Estimates for ideal, clean interfaces

{"formula": "In(101) deposited on Fe2P-type Pd2Si(11−21)", "xc": "ML-estimated r²SCAN+rVV10", "remark": "this method has passed no lab check, and failed one on pairs that react", "separation work [J/m²]": 1.82}
{"formula": "hexagonal GaN(11-20) covered by tetragonal TiAl3(001)", "xc": "ML-estimated r²SCAN+rVV10", "remark": "this method failed a lab check: work of separation", "ideal work of separation (W_sep) [J/m²]": 3.05}
{"formula": "I4mm BaSrTi2O6(100) [perovskite (110)] on R3m MoS2(0001)", "xc": "ML-estimated r²SCAN+rVV10", "ideal work of separation (W_sep) [J/m²]": 0.39}
{"formula": "bcc W(100) covered by anti-ThCr2Si2-type La2BiO2(103)", "xc": "ML-estimated r²SCAN+rVV10", "ideal work of separation (W_sep) [J/m²]": 2.22}